# ML estimates (not first-principles results)

Crystal  Symmetry  Case  Theory  Remark  Result
Sb8Se3  R-3m  -  ML-HSE06  -  estimated electronic band gap 0.00 eV
KP3Au2  P6/mmm  -  ML-r2SCAN  -  room-temperature resistivity 42.8 micro-ohm cm
interface of Pb0.5Ba0.5ZrO3 with LaYO3, pseudomorphic on LaInO3(001)  -  -  an ML model of a dielectric-dependent hybrid + SOC  this method failed a lab check  VBO (Ba0.5Pb0.5ZrO3 − LaYO3) 0.47 eV
interface of Ga0.5In0.5Sb with AlSb, pseudomorphic on InAs0.375P0.625(001)  -  -  ML-HSE06 + SOC  this method failed a lab check  CBO (AlSb − In0.5Ga0.5Sb) 0.29 eV
interface between PdSn4 and AlGaAs2(001)  -  -  ML-r2SCAN  -  interfacial energy σ 0.66 J m-2
interface of AlAs with GaP0.3125As0.6875, pseudomorphic on Al0.5625Ga0.4375P(001)  -  -  ML-HSE06 + SOC  this method failed a lab check  CBO (GaAs0.6875P0.3125 − AlAs) 0.52 eV
Lu3TiO6 (lutetium titanium oxide)  R-3  -  ML-r2SCAN+U  -  estimated electronic band gap 1.51 eV
Sn4Se5 (tin selenide)  P1  temperature: 300  ML-r2SCAN+rVV10  -  Tr(κL)/3 of the isotopically pure material at 300 K (BTE, r2SCAN functional) 0.70 W m-1 K-1